* monoclinic Cd1 K2 S2 Se1 Sn1 Te1 in Cc: ML-HSE estimated E_gap 2.54 eV
* monoclinic Hf16 Hg4 O39 Sm2 in Cc: ML-HSE (remark: 4f levels left out) estimated E_gap 3.75 eV
* HgCd2S3 in Fdd2: ML-HSE estimated E_gap 1.53 eV
* cubic Sr2MgMoO6: ML-DD-r2SCANH with spin-orbit coupling estimated E_gap 4.22 eV